Within ML-r²SCAN+rVV10, a-Te0.56Ta0.3Si0.14O2.15 (remark: a learned potential made the glass) is found to have a formation energy of -2.0 eV atom⁻¹. NbNiS4 in P-3c1 was studied in ML-HSE06+D3, where its estimated bandgap equals 0.0 eV. a-Ti0.6Er0.4O1.8 on SiGe was studied in ML-r²SCAN with hybrid band edges (remark: a learned potential made the glass; this method failed a lab check; 4f levels left out), where its conduction band discontinuity ΔE_c (positive if higher in Ti0.6Er0.4O1.8) equals 1.0 eV. Within ML-r²SCAN, the CdLaNi2Ge2(0001) surface in P-3m1 is found to have a surface energy γ of 1.1 J m⁻². SrAg6Sn2 in P4/mmm was studied in ML-r²SCAN+rVV10, where its K_0 equals 72 GPa. K2LiCaBiP2 in P21 was studied in ML-r²SCANh, where its estimated bandgap equals 1.2 eV. Within ML-r²SCAN+rVV10, the Mg2TeO(0001) surface in R3m (from the bulk band edges) is found to have an ionisation energy of 5.4 eV. Cs2Rb3Ni5Br9Cl6 in I41md was studied in ML-HSE, where its electronic dielectric constant equals 3.2. Within ML-r²SCAN, Mg2AlN2 in P-3m1 is found to have a ρ(300 K) of 11 μΩ·cm. Within ML-r²SCAN+rVV10, a pair of Te_Sn and Sn_Te antisite defects in tin ditelluride (SnTe2) in P-3m1 (charge: 0) is found to have an E_f (close antisite pair) of 1.4 eV. Within ML-r²SCAN+rVV10, a film of PtCoO2(0001) on Bi2Te3(0001) (remark: this method failed a lab check) is found to have a work of interfacial separation of 2.6 J m⁻². Fr2UCo9O18 in P2/c was studied in ML-r²SCAN+U and HSE06, where its total (electronic + ionic) dielectric constant equals 10. In3Ag2GeAsS6 in Pmn21 was studied in ML-r²SCAN, where its electronic dielectric permittivity ε_el (r2SCAN meta-GGA) equals 6.8. Within ML-r²SCAN, amorphous As62La15Bi14Cu9 oxide (remark: a learned potential made the glass) is found to have a static relative permittivity ε_r of 14. Within ML-r²SCAN+U, the KCrGe2O6(001) surface in C2/c is found to have a surface energy γ of 1.1 J m⁻². Ba2SrPt in Pnna was studied in ML-r²SCAN, where its estimated bandgap equals 0.0 eV. Within ML-r²SCAN, the neutral lanthanum vacancy (V_La) in LaIrPt5 in P4/mmm (La-rich growth conditions) is found to have an energy of formation of 5.0 eV. Within ML-r²SCAN with HSE06 band edges, a film of Pd5In3 on SiGe(110) (remark: this method failed a lab check) is found to have a φ_Bn of 0.7 eV. Rb3NaMn2FeF11 in P4/nmm was studied in ML-r²SCAN+U, where its E_f equals -3.0 eV atom⁻¹. the PbSi9O20(110) surface in I-4 (from the bulk band edges) was studied in ML-HSE, where its ionisation energy equals 9.5 eV. The Se–V exchange defect in V4CSe5 in C2/m (charge: 0) was studied in ML-r²SCAN, where its E_f (close antisite pair) equals 5.2 eV. HfW2 on GaN(000-1) was studied in ML-r²SCAN with HSE06 band edges (remark: this method failed a lab check), where its φ_Bn equals 0.5 eV. Within ML-r²SCAN, Mg18Hg17SnS36 in C2 (remark: without LO-TO splitting) is found to have a highest Γ-point phonon frequency of 369 1/cm. Within ML-r²SCAN+rVV10, W(110)/rock salt-structured TaC(001) (remark: this method failed a lab check) is found to have a work of separation (WoS) of 4.0 J m⁻².